Machine-learning estimates:

Al$_4$Mo$_9$Ir$_9$O$_{44}$ [Fmm2, orthorhombic] / ML-r²SCAN / estimated band gap E$_g$: 0.00 eV
Au(111) on Y2SiO5(001) (X2 oxyorthosilicate structure) / ML-r²SCAN+rVV10 with HSE06 band edges / Schottky barrier Φ$_n$: 4.23 eV
CaCuTi$_3$ [P1, triclinic] / ML-r²SCAN / estimated band gap E$_g$: 0.00 eV
Cr$_2$BeGe [F$\bar{4}$3m, cubic], (110) face / ML-r²SCAN / work function: 4.54 eV
Ti$_4$Sb$_2$N [I4/mmm, tetragonal] / ML-r²SCAN / shear elastic modulus: 45.5 GPa
Ga$_{0.8125}$Al$_{0.1875}$P–Al$_{0.375}$Ga$_{0.625}$As$_{0.1875}$P$_{0.8125}$ heterointerface, (110) orientation, at the in-plane lattice constant of Ge / ML-HSE06 + SOC (remark: this method failed a lab check) / barrier height for holes going from Al$_{0.1875}$Ga$_{0.8125}$P to Al$_{0.375}$Ga$_{0.625}$As$_{0.1875}$P$_{0.8125}$: 0.03 eV
RbLa4NpTi3CO17 [P-1] / ML-r²SCAN+U / E$_{form}$: -3.28 eV/atom
P312 SrGeTeO6(0001) on F-43m AlP(110) / ML-r²SCAN+rVV10 with HSE06 band edges / barrier height for holes going from SrGeTeO$_6$ to AlP: 0.11 eV